Estimated by a model fitted to DFT

ML-estimated r2SCAN+rVV10 gives Fm-3m Ir2P(110) on Fm-3m KF(100) (remark: this method failed a lab check: work of separation) an ideal work of separation (W_sep) of 0.35 J/m2. ML-estimated r2SCAN+rVV10 predicts that Pmn21 TaIrTe4(001) on F-43m GaAs(100) (remark: this method failed a lab check: work of separation) has an ideal work of separation (W_sep) of 0.45 J/m2. ML-estimated r2SCAN+rVV10 predicts that the Na(110)–YB2(10−11) (aluminium diboride type) interface (remark: this method has passed no lab check, and failed one on pairs that react) has a separation work of 1.01 J/m2. ML-estimated r2SCAN+rVV10 predicts that cubic InP(110) deposited on orthorhombic CaCl2(110) has an ideal work of separation (W_sep) of 0.35 J/m2. ML-estimated r2SCAN+rVV10 predicts that tetragonal Ba2HfS4(001) deposited on trigonal BeF2(01-11) has an ideal work of separation (W_sep) of 0.62 J/m2. ML-estimated r2SCAN+rVV10 gives cubic HoTl(110) deposited on hexagonal ScB2(10-11) an ideal work of separation (W_sep) of 2.39 J/m2. ML-estimated r2SCAN+rVV10 predicts that Fd-3m TiW(110) [bcc (110)] on Pm-3m TiIr3(110) has an ideal work of separation (W_sep) of 5.77 J/m2. ML-estimated r2SCAN+rVV10 gives tetragonal Sn(101) deposited on triclinic In4Sn3O12(001) (remark: this method failed a lab check: work of separation) an ideal work of separation (W_sep) of 1.17 J/m2. ML-estimated r2SCAN+rVV10 predicts that Ta(110) on TaSi2(0001) (C40 structure) (remark: this method has passed no lab check, and failed one on pairs that react) has a separation work of 5.26 J/m2. ML-estimated r2SCAN+rVV10 predicts that monoclinic NbSe3(001) deposited on hexagonal TaGe2(10-10) has an ideal work of separation (W_sep) of 1.62 J/m2. ML-estimated r2SCAN+rVV10 predicts that P6/mmm YCo5(0001) on Im-3m Na(111) has an ideal work of separation (W_sep) of 1.66 J/m2. ML-estimated r2SCAN+rVV10 gives hexagonal Co(10-10) deposited on cubic LiH(100) (remark: this method failed a lab check: work of separation) an ideal work of separation (W_sep) of 1.29 J/m2. ML-estimated r2SCAN+rVV10 predicts that Fm-3m Al(111) on R32 Ni3Se2(11-20) has an ideal work of separation (W_sep) of 3.27 J/m2. ML-estimated r2SCAN+rVV10 predicts that P63/mcm Ti5Si3(10-10) on I41md NbP(103) has an ideal work of separation (W_sep) of 3.88 J/m2. ML-estimated r2SCAN+rVV10 gives hexagonal Sm(0001) deposited on hexagonal YCu5(10-10) an ideal work of separation (W_sep) of 2.66 J/m2. ML-estimated r2SCAN+rVV10 gives cubic KBr(110) deposited on trigonal CaIr2P2(10-10) an ideal work of separation (W_sep) of 0.63 J/m2. ML-estimated r2SCAN+rVV10 predicts that hexagonal TaSi2(0001) deposited on cubic VTc(110) has an ideal work of separation (W_sep) of 5.14 J/m2. ML-estimated r2SCAN+rVV10 gives tetragonal YSi2(001) deposited on cubic ZrCoBi(100) (remark: this method failed a lab check: work of separation) an ideal work of separation (W_sep) of 2.51 J/m2. ML-estimated r2SCAN+rVV10 predicts that cubic Co2FeAl(110) deposited on orthorhombic BaTiO3(010) (remark: this method failed a lab check: work of separation) has an ideal work of separation (W_sep) of 1.35 J/m2. ML-estimated r2SCAN+rVV10 predicts that cubic PrMg2(111) deposited on cubic Fe(111) has an ideal work of separation (W_sep) of 3.06 J/m2. ML-estimated r2SCAN+rVV10 predicts that orthorhombic Pd7Se4(100) deposited on orthorhombic IrSi(011) has an ideal work of separation (W_sep) of 2.46 J/m2. ML-estimated r2SCAN+rVV10 predicts that hexagonal Tc(10-10) deposited on cubic ZrMo2(110) has an ideal work of separation (W_sep) of 4.95 J/m2. ML-estimated r2SCAN+rVV10 gives hexagonal Ru(10-11) deposited on cubic AcH2(111) an ideal work of separation (W_sep) of 2.95 J/m2. ML-estimated r2SCAN+rVV10 gives cubic Bi2Ir2O7(111) deposited on cubic PbF2(111) (remark: this method failed a lab check: work of separation) an ideal work of separation (W_sep) of 1.04 J/m2.